Estimated by a model fitted to DFT

With ML-predicted r2SCAN+rVV10, we obtain for a TbZn(110) [Pm-3m]/CdSe(11-20) [P63mc] stack (remark: this method failed a lab check: work of separation) a work per unit area to separate the interface into two free surfaces of 1.47 J m-2.